{"formula": "Cd0.125Zn0.875O/Mg0.3125Cd0.0625Zn0.625O heterojunction on GaN(0001)", "xc": "ML-HSE06 with spin–orbit coupling", "remark": "this method failed a lab check", "electron barrier from the first layer into the second [eV]": 0.57}
{"formula": "Zr4Ti11Pb6O36", "sg": "Cm, No. 8", "xc": "ML-DFT-r2SCAN", "static permittivity": 58.1}
{"formula": "Ca4Ag4Si2Te9", "sg": "Pbam, No. 55", "case": "Ag–Te exchange defect, charge: 0", "xc": "ML-r²SCAN+rVV10", "energy to exchange two nearby atoms [eV]": 2.23}
{"formula": "ScMgZrZn", "sg": "P4mm", "case": "(001) surface", "xc": "ML-DFT-r2SCAN", "surface energy [J/m2]": 1.08}
{"formula": "Cs2HfI4Br2", "sg": "P4_2/mnm, No. 136", "xc": "ML-r²SCAN+rVV10", "predicted band gap [eV]": 2.53}
{"formula": "GaAs0.75Sb0.25/Al0.0625Ga0.9375As heterojunction on InP(001)", "xc": "ML-HSE06 with spin–orbit coupling", "remark": "this method failed a lab check", "electron barrier from the first layer into the second [eV]": 0.00}
{"formula": "amorphous Ta58Fe26Ge16 oxide", "xc": "ML-r²SCAN+rVV10", "remark": "a learned potential made the glass", "formation energy [eV/atom]": -2.67}
{"formula": "BaGe(PO4)2", "sg": "C2/m, No. 12", "xc": "ML-r²SCAN+U", "energy of formation [eV/atom]": -2.66}
{"formula": "AuCu3–4H-SiC(000-1) interface", "xc": "ML-DFT-r2SCAN", "interface energy [J/m²]": 1.63}
{"formula": "Bi", "sg": "R-3m, No. 166", "case": "isolated Si impurity", "xc": "ML-r²SCAN+rVV10", "heat of solution from its element [eV]": 1.23}
{"formula": "Rh(001)–Sn-terminated SrSnO3(010) interface", "xc": "ML-r²SCAN+rVV10 with HSE06 band edges", "electron barrier [eV]": 1.30}
{"formula": "MgZnO2", "sg": "R3m", "case": "Mg and Zn on each other's sites, charge: 0", "xc": "ML-r²SCAN+rVV10", "energy to exchange two nearby atoms [eV]": -0.02}
{"formula": "Co3Ga2", "sg": "R-3m, No. 166", "xc": "ML-DFT-r2SCAN", "bulk modulus [GPa]": 158}
{"formula": "Lu2Sn2O7", "sg": "C2/m, No. 12", "case": "(001) surface plane, from the bulk band edges", "xc": "ML-DFT-r2SCAN", "ionization energy [eV]": 7.13}
{"formula": "Na12Al5In9Ge6P26", "sg": "I222, No. 23", "xc": "ML-r²SCAN+rVV10", "bulk modulus [GPa]": 48.9}
{"formula": "a-Zr0.83Pb0.17O1.83", "xc": "ML-r²SCAN with HSE06's shift", "remark": "a learned potential made the glass; this method failed a lab check", "predicted Tauc gap [eV]": 4.17}